Task: estimate the ML-HSE06 result for a (010)-oriented surface of C23H16S in P-1 (from the bulk band edges).
Answer: ionization energy 4.9 eV

Q: What does ML-r2SCAN give for Hf2W2CN2 in Pc?
A: The estimated Eg is 0.0 eV.

Q: What does ML-r2SCAN give for Si0.56Ca0.44O0.67N0.59 glass (remark: a learned potential made the glass)?
A: The dielectric constant κ (static) is 11.

Task: estimate the ML-r2SCAN result for Au and In on each other's sites in SrAuIn in Pnma (charge: 0).
Answer: site-exchange energy for two neighboring atoms 0.6 eV